Properties predicted by machine learning:

At the ML-DFT (r2SCAN) level, the Tc₂WSc (221) surface (Fm3̄m) shows a workfunction of 3.8 eV.